{"formula": "amorphous As24Ge8Se68", "xc": "an ML model of a learned potential", "density [g/cm^3]": 4.13}
{"formula": "nickel titanium silicide NiTiSi", "sg": "Pnma", "xc": "ML-r²SCAN", "incompressibility [GPa]": 185}